Surrogate-model predictions for possibly hypothetical materials (not simulated directly)

When the interface of In₀.₇₅Al₀.₂₅P with In₀.₇₅Al₀.₂₅As₀.₃₇₅P₀.₆₂₅, strained to InP (001) is calculated with ML-HSE06 + SOC (remark: this method failed a lab check), the electron barrier from In₀.₇₅Al₀.₂₅P into In₀.₇₅Al₀.₂₅As₀.₃₇₅P₀.₆₂₅ is -0.18 eV.